Machine-learning estimates, not calculations

| compound | space group | system | functional | result |
|---|---|---|---|---|
| α-quartz SiO2 | P3221 | vacant O site with one Ba atom in place of a host Si atom as its nearest neighbour | ML-HSE06 | energy lowering upon pairing, Ba_Si(-1) + v_O(+2) → Ba_Si–v_O(+1) 6.07 eV |
| 4H-SiC | P63mc | boron substituting for silicon paired with a potassium atom at an interstitial site | estimated HSE06 | binding energy (positive if they attract) (B_Si(-1) + K_i(+1) → B_Si–K_i(0)) 0.94 eV |
| zinc-blende InP | - | O_P-Zr_In complex | ML-HSE06 | fixed-charge binding energy for O_P(0) + Zr_In(+1) + e⁻ → O_P–Zr_In(0) 0.65 eV |
| bulk 2H-MoS2 | - | Co at an interstitial site and the P_Mo substitutional defect on neighbouring sites | ML-estimated HSE06 | charge-neutral pair binding energy 1.69 eV |
| zinc-blende GaP | - | F_P-O_P pair | surrogate HSE06 | fixed-charge binding energy (q = +2) 0.32 eV |
| silicon | - | interstitial Mn next to an extra N atom between lattice sites | ML-estimated HSE06 | binding energy, neutral complex from neutral partners 2.47 eV |
| rock-salt MgO | - | extra Ni atom between lattice sites and the B-on-Mg substitution on neighbouring sites | ML-HSE06 | binding energy (Fermi level at the conduction band's bottom) 2.22 eV |
| zinc-blende AlAs | - | V_Al vacancy next to an extra, interstitial hydrogen atom | ML-HSE06 | binding energy of the neutral pair 2.65 eV |
| zinc-blende ZnTe | - | single Y atom replacing Zn next to Be at a site normally held by Zn | estimated HSE06 | binding energy, neutral complex from neutral partners 0.18 eV |
| β-Si3N4 | - | Na on Si's site next to Zr on Si's site | surrogate HSE06 | binding energy (positive if they attract) (between neutral defects) 0.53 eV |
| alpha-Al2O3 | R-3c | nearest-neighbour configuration of an extra Na atom between lattice sites and one Sn atom in place of a host Al atom | surrogate HSE06 | energy released by the reaction Sn_Al(+1) + Na_i(+1) → Sn_Al–Na_i(+2) -0.35 eV |
| wurtzite GaN | - | As on Ga's site next to Cd on Ga's site | ML-predicted HSE06 | binding energy, neutral complex from neutral partners 2.64 eV |
| wurtzite ZnO | P63mc | one In atom in place of a host Zn atom immediately neighbouring interstitial N | ML-predicted HSE06 | binding energy (positive if they attract) (between neutral defects) 1.51 eV |
| β-Ga2O3 | - | nearest-neighbor pair of a sodium interstitial and iodine substituting for oxygen | ML-estimated HSE06 | charge-neutral pair binding energy -0.24 eV |
| bixbyite In2O3 | - | Si atom occupying an In site next to a Mn_i interstitial | ML-estimated HSE06 | pair binding energy (Si_In(+1) + Mn_i(+1) → Si_In–Mn_i(+2)) 0.61 eV |
| zinc-blende GaAs | - | vacant Ga site as a nearest neighbour of one Fe atom in an interstitial position | surrogate HSE06 | stabilization energy of the pair in v_Ga(-2) + Fe_i(+1) → v_Ga–Fe_i(-1) 1.58 eV |